Ca2Ru3Pt (R-3m) was studied in ML-r²SCAN, where its ε<sub>1</sub> at 633 nm equals -15.7.
InMg<sub>2</sub>Y<sub>3</sub> (P-3m1, #164) was studied in ML-r²SCAN, where its ε<sub>1</sub> at 633 nm equals -0.6.
Hf15Te22 (C2/m) was studied in ML-r²SCAN, where its ε<sub>1</sub> at 633 nm equals 4.7.
In<sub>6</sub>PtSr (P4/mmm, #123) was studied in ML-r²SCAN, where its ε<sub>1</sub> at 633 nm equals -1.4.
CGeSiTa<sub>2</sub>Ti (P1, #1) was studied in ML-r²SCAN, where its ε<sub>1</sub> at 633 nm equals 5.1.
Within ML-r²SCAN, Ni<sub>5</sub>Ti (Cmmm, #65) is found to have an ε<sub>1</sub> at 633 nm of -3.2.
Within ML-r²SCAN, Co<sub>4</sub>FeGaPt<sub>2</sub> (Amm2, #38) is found to have an ε<sub>1</sub> at 633 nm of -7.4.
I<sub>4</sub>Tl<sub>5</sub>Yb (I4/m, #87) was studied in ML-r2SCAN+rVV10, where its ε<sub>1</sub> at 633 nm equals 7.4.
Within ML-r²SCAN, ScZn2Mg (I4/mmm) is found to have an ε<sub>1</sub> at 633 nm of -3.7.
Pd<sub>2</sub>Pt<sub>2</sub>Zn (Immm, #71) was studied in ML-r²SCAN, where its ε<sub>1</sub> at 633 nm equals -14.2.
Ni<sub>2</sub>SiTi<sub>5</sub> (I4/mcm, #140) was studied in ML-r²SCAN, where its ε<sub>1</sub> at 633 nm equals -1.4.
Ba<sub>3</sub>ScZr<sub>2</sub> (C2/m, #12) was studied in ML-r²SCAN, where its ε<sub>1</sub> at 633 nm equals -2.7.
Pd<sub>13</sub>Rh<sub>11</sub>Sn<sub>12</sub>Sr<sub>6</sub>Te<sub>24</sub> (C2/m, #12) was studied in ML-r2SCAN+rVV10, where its ε<sub>1</sub> at 633 nm equals 5.3.
MoRh<sub>2</sub>Y<sub>8</sub> (Immm, #71) was studied in ML-r²SCAN, where its ε<sub>1</sub> at 633 nm equals 1.4.
Rh<sub>5</sub>Sc<sub>4</sub>Zr (P4/mmm, #123) was studied in ML-r²SCAN, where its ε<sub>1</sub> at 633 nm equals -4.3.
Within ML-r²SCAN, AgAl<sub>6</sub>Ir<sub>5</sub>Mg<sub>15</sub>Y<sub>4</sub> (C2/m, #12) is found to have an ε<sub>1</sub> at 633 nm of -5.2.
Within ML-r²SCAN, La<sub>4</sub>Pt<sub>2</sub>Zn<sub>5</sub> (P2/m, #10) is found to have an ε<sub>1</sub> at 633 nm of -8.8.
Within ML-r²SCAN, Ra<sub>2</sub>Te<sub>2</sub>Zn<sub>15</sub> (R-3m, #166) is found to have an ε<sub>1</sub> at 633 nm of -10.8.
Within ML-r²SCAN, Os<sub>3</sub>Pd<sub>4</sub>V (P-43m, #215) is found to have an ε<sub>1</sub> at 633 nm of -17.1.
P<sub>2</sub>Pt<sub>4</sub>SbSr (P4/mmm, #123) was studied in ML-r²SCAN, where its ε<sub>1</sub> at 633 nm equals -0.1.
Au<sub>7</sub>Ca<sub>3</sub>Pd<sub>2</sub> (Cmmm, #65) was studied in ML-r²SCAN, where its ε<sub>1</sub> at 633 nm equals -4.7.
HfRh6Ge (P4/mmm) was studied in ML-r²SCAN, where its ε<sub>1</sub> at 633 nm equals -1.4.
P<sub>2</sub>TeTh<sub>3</sub> (P6<sub>3</sub>/mmc, #194) was studied in ML-r²SCAN, where its ε<sub>1</sub> at 633 nm equals -0.6.
Within ML-r²SCAN, C<sub>2</sub>InSnSr<sub>4</sub> (P-6m2, #187) is found to have an ε<sub>1</sub> at 633 nm of -0.1.
Cu<sub>3</sub>Fe<sub>12</sub>Ge<sub>9</sub>Sc<sub>8</sub>Y<sub>6</sub>Zr<sub>10</sub> (P-4m2, #115) was studied in ML-r²SCAN, where its ε<sub>1</sub> at 633 nm equals 3.3.
NbO<sub>4</sub>Sr<sub>2</sub> (Cmce, #64) was studied in ML-r²SCAN, where its ε<sub>1</sub> at 633 nm equals 1.0.
SrPt8P2 (C2/m) was studied in ML-r²SCAN, where its ε<sub>1</sub> at 633 nm equals -4.7.
GeRu<sub>2</sub>Zn<sub>6</sub> (C2/m, #12) was studied in ML-r²SCAN, where its ε<sub>1</sub> at 633 nm equals 4.2.
Within ML-r2SCAN+rVV10, LiN<sub>12</sub> (P6/mmm, #191) is found to have an ε<sub>1</sub> at 633 nm of 1.4.
Within ML-r²SCAN, Ni<sub>2</sub>Zn<sub>13</sub> (P-1, #2) is found to have an ε<sub>1</sub> at 633 nm of -8.8.
Within ML-r²SCAN, Ca4RuGa (C2/c) is found to have an ε<sub>1</sub> at 633 nm of -5.3.
Within ML-r²SCAN, PdTi<sub>5</sub>Zn<sub>4</sub> (Pmmm, #47) is found to have an ε<sub>1</sub> at 633 nm of -0.8.